Estimated by a model fitted to DFT

crystal, space group, system, theory, result
alpha-gallium nitride, -, Br–K complex (Br_N–Kᵢ), ML-predicted HSE06, binding energy (positive if they attract) (Br_N(0) + K_i(+1) → Br_N–K_i(+1)) 0.12 eV
cubic BAs, F-43m, Se on As's site next to Zr on B's site, surrogate HSE06, binding energy (positive if they attract) (between neutral defects) 1.26 eV
monoclinic hafnia, -, Ca–N complex (Ca_Hf–Nᵢ), ML-predicted HSE06, binding energy (positive if they attract) (Ca_Hf(-2) + N_i(-1) → Ca_Hf–N_i(-3)) -0.15 eV
IGZO, No. 10, "La–vacancy complex (LaIn–VIn), an ordered alloy", estimated HSE06, binding energy (positive if they attract) (La_In(0) + v_In(-3) → La_In–v_In(-3)) 0.34 eV
α-quartz silica, -, Na–Na complex (Naᵢ–Naᵢ), ML-estimated HSE06, binding energy (positive if they attract) (between neutral defects) 3.46 eV
tetragonal rutile tin dioxide, -, Al–As complex (AlSn–AsO), ML-estimated HSE06, binding energy (positive if they attract) (between neutral defects) 2.17 eV
zinc-blende gallium arsenide, -, C–La complex (CAs–LaGa), ML-estimated HSE06, binding energy (positive if they attract) (C_As(-1) + La_Ga(0) → C_As–La_Ga(-1)) 0.39 eV
antiferrodistortive STO, -, Ba–Mg complex (BaTi–MgSr), estimated HSE06, binding energy (positive if they attract) (between neutral defects) 0.75 eV
4H-silicon carbide, No. 186, Ga–Ge complex (GaC–GeSi), ML-estimated HSE06, binding energy (positive if they attract) (Ga_C(0) + Ge_Si(0) → Ga_C–Ge_Si(0)) 0.06 eV
CuAu-I ordered InGaAs2, P-4m2, "Al on Ga's site next to Hf on In's site, an ordered alloy", ML-HSE06, binding energy (positive if they attract) (Fermi level at the conduction band's bottom) -0.04 eV
diamond-cubic Ge, Fd-3m, N on Ge's site next to W on Ge's site, ML-predicted HSE06, binding energy (positive if they attract) (between neutral defects) 1.86 eV
ceria (CeO2), Fm-3m, interstitial H next to interstitial K, surrogate HSE06, binding energy (positive if they attract) (H_i(0) + K_i(+1) → H_i–K_i(+1)) 0.16 eV
alpha-aluminum oxide, -, Sn–H complex (Sn_Al–Hᵢ), ML-estimated HSE06, binding energy (positive if they attract) (Sn_Al(0) + H_i(-1) → Sn_Al–H_i(-1)) 1.2 eV
diamond cubic silicon, No. 227, P–Si complex (P_Si–Siᵢ), surrogate HSE06, binding energy (positive if they attract) (P_Si(+1) + Si_i(-1) + e⁻ → P_Si–Si_i(-1)) 1.51 eV
cubic scandia, No. 206, Mn–F complex (Mn_Sc–Fᵢ), surrogate HSE06, binding energy (positive if they attract) (Mn_Sc(+1) + F_i(-1) → Mn_Sc–F_i(0)) 0.61 eV
cubic Y2O3, Ia-3, Te on O's site next to interstitial C, estimated HSE06, binding energy (positive if they attract) (Te_O(0) + C_i(+2) → Te_O–C_i(+2)) 1.12 eV
wurtzite aluminum nitride, No. 186, Fe–H complex (Fe_Al–Hᵢ), surrogate HSE06, binding energy (positive if they attract) (Fe_Al(-1) + H_i(+1) → Fe_Al–H_i(0)) 1.68 eV
beta-Si3N4, P63/m, B on Si's site next to C on Si's site, ML-HSE06, binding energy (positive if they attract) (B_Si(0) + C_Si(0) → B_Si–C_Si(0)) 0.92 eV
2H-WS2, P63/mmc, Mg on W's site next to interstitial Mn, ML-predicted HSE06, binding energy (positive if they attract) (Mg_W(-3) + Mn_i(+1) → Mg_W–Mn_i(-2)) 2.24 eV
ZB indium phosphide, -, Mo–Fe complex (Mo_In–Feᵢ), ML-predicted HSE06, binding energy (positive if they attract) (between neutral defects) 0.59 eV
magnesium oxide, No. 225, C–Cr complex (C_O–Crᵢ), estimated HSE06, binding energy (positive if they attract) (between neutral defects) 4.03 eV
monoclinic zirconium dioxide, -, La–W complex (LaZr–WZr), ML-HSE06, binding energy (positive if they attract) (La_Zr(-1) + W_Zr(-1) → La_Zr–W_Zr(-2)) 0.01 eV
h-boron nitride, -, F–Li complex (FN–LiB), estimated HSE06, binding energy (positive if they attract) (F_N(0) + Li_B(-2) → F_N–Li_B(-2)) 2.83 eV
zinc-blende SiGe, F-43m, "H on Si's site next to interstitial H, an ordered alloy", ML-predicted HSE06, binding energy (positive if they attract) (H_Si(-2) + H_i(+1) → H_Si–H_i(-1)) 1.83 eV
rhombohedral LAO, No. 167, Fe–Ge complex (FeAl–GeLa), ML-HSE06, binding energy (positive if they attract) (Fe_Al(0) + Ge_La(+1) → Fe_Al–Ge_La(+1)) 0.22 eV
c-indium(III) oxide, -, C–Ni complex (CIn–NiIn), surrogate HSE06, binding energy (positive if they attract) (Fermi level at the conduction band's bottom) 0.78 eV
ordered Hf₀.₅Zr₀.₅O₂, No. 7, "Ge–La complex (GeHf–LaHf), an ordered alloy", ML-estimated HSE06, binding energy (positive if they attract) (Ge_Hf(0) + La_Hf(0) → Ge_Hf–La_Hf(0)) 0.67 eV
zinc-blende cadmium telluride, -, N–Fe complex (N_Te–Feᵢ), ML-predicted HSE06, binding energy (positive if they attract) (Fermi level at the conduction band's bottom) 0.25 eV
2H-molybdenum disulphide, -, Nb–vacancy complex (NbMo–VMo), ML-estimated HSE06, binding energy (positive if they attract) (Fermi level at the conduction band's bottom) -0.66 eV
ZrSiO4, I41/amd, La on Zr's site next to a vacancy of Zr, estimated HSE06, binding energy (positive if they attract) (La_Zr(-1) + v_Zr(-2) → La_Zr–v_Zr(-3)) 0 eV
rutile germania, -, Mg–S complex (MgGe–SO), ML-HSE06, binding energy (positive if they attract) (Mg_Ge(0) + S_O(+4) → Mg_Ge–S_O(+4)) 4.85 eV
CaF2, Fm-3m, Ge on Ca's site next to La on Ca's site, ML-HSE06, binding energy (positive if they attract) (Ge_Ca(-2) + La_Ca(0) → Ge_Ca–La_Ca(-2)) 1.02 eV